Estimates from a network trained on simulations for possibly hypothetical materials (not first-principles results).

ML-r2SCAN+rVV10 run on Li3LaO4·8H2O in No. 1 finished: predicted bandgap energy = 4.9 eV
ML-r²SCAN run on YPdPtIn intermetallic in No. 186 finished: plasma energy ħω_p = 5.0 eV